* As2Te3 (space group R-3m), interstitial Te: ML-r2SCAN with HSE06 band edges (remark: further charges may be stable) donor level (0/+1) above E_v 0.4 eV
* film of a-Ti₀.₆Ga₀.₄O₁.₈ on In₂AsP: ML-r2SCAN with hybrid band edges (remark: a learned potential made the glass; this method failed a lab check) ΔE_c (barrier for electrons) 1.9 eV
* K₄Cu₄ReBO₉ (space group No. 59): ML-r2SCAN+U hole effective mass 5 mₑ
* IrV/a-SiO₂ gate stack: ML-r²SCAN (remark: a learned potential made the glass; this method failed a lab check) effective work function of the metal on the dielectric 4.3 eV